Neural-network predictions for known or invented materials (not calculations).

With ML-r2SCAN, we obtain for Sc4Ru2Zn (R-3m) an ωp of 3.5 eV.
Calculations on Zr6Ru7Al16 (Fm-3m) with ML-r2SCAN yield an ωp of 2.3 eV.
Calculations on Ca3Zn2Ge3Rh6 (P3) with ML-r2SCAN yield an ωp of 2.8 eV.
Calculations on Ag2AsAu5Bi (P213) with ML-r2SCAN yield an ωp of 3.5 eV.
Calculations on S3ScTe4Y8 (R-3m) with ML-r2SCAN+rVV10 yield an ωp of 2.3 eV.
With ML-r2SCAN, we obtain for Co12GeSi3W6 (P-6) an ωp of 1.7 eV.
With ML-r2SCAN, we obtain for BaMg3Au2 (P6/mmm) an ωp of 4.5 eV.
With ML-r2SCAN, we obtain for Al4Ga3 (I-4) an ωp of 8.7 eV.
Calculations on Sr9La3Sb8As2Pt6 (P4/nmm) with ML-r2SCAN yield an ωp of 2.3 eV.
With ML-r2SCAN, we obtain for Ba4Cu2In16Pt3Rh (P-6m2) an ωp of 3.6 eV.
Calculations on Ag4Gd2In9Sr6Zn6 (Cmcm) with ML-r2SCAN yield an ωp of 2.6 eV.
Calculations on Co4FePt3 (I4/mmm) with ML-r2SCAN yield an ωp of 5.9 eV.
With ML-r2SCAN, we obtain for Ga2GeNV4 (P-3m1) an ωp of 3.0 eV.
Calculations on Ta5Ru6Pd (Immm) with ML-r2SCAN yield an ωp of 2.8 eV.
Calculations on Cr8Cu3NiS16 (R3m) with ML-r2SCAN yield an ωp of 1.3 eV.
With ML-r2SCAN, we obtain for Cu2InNi (P4mm) an ωp of 6.9 eV.
Calculations on BiCu7Mg7N7Nb5 (P3m1) with ML-r2SCAN yield an ωp of 3.2 eV.
With ML-r2SCAN+rVV10, we obtain for NiVS3 (Ama2) an ωp of 1.5 eV.
Calculations on NiSn6Sr2 (P-3m1) with ML-r2SCAN yield an ωp of 4.3 eV.
With ML-r2SCAN, we obtain for Cr4Sc (C2/m) an ωp of 1.8 eV.
With ML-r2SCAN, we obtain for PdPt3W2 (Pmm2) an ωp of 5.5 eV.
With ML-r2SCAN, we obtain for Cu3PtZr3 (Imm2) an ωp of 3.2 eV.
With ML-r2SCAN, we obtain for MoPdTa6 (Fmmm) an ωp of 4.9 eV.
Calculations on Al3Sb (Pmmn) with ML-r2SCAN yield an ωp of 7.9 eV.
Calculations on Ir3MgSi7 (R-3c) with ML-r2SCAN yield an ωp of 2.7 eV.
Calculations on GaVY (P4/nmm) with ML-r2SCAN yield an ωp of 2.7 eV.
Calculations on B2Lu3Ni7 (P63/mmc) with ML-r2SCAN yield an ωp of 2.8 eV.
With ML-r2SCAN, we obtain for ZrTaNbMo6 (P-1) an ωp of 5.8 eV.
Calculations on Fe4Ir12V2ZnZr (P-4m2) with ML-r2SCAN yield an ωp of 3.0 eV.
Calculations on GaScSiZr (F-43m) with ML-r2SCAN yield an ωp of 4.0 eV.
With ML-r2SCAN, we obtain for Au2La2Zn (P4/mbm) an ωp of 3.9 eV.
With ML-r2SCAN, we obtain for CoFeGa8Si5 (Imm2) an ωp of 2.3 eV.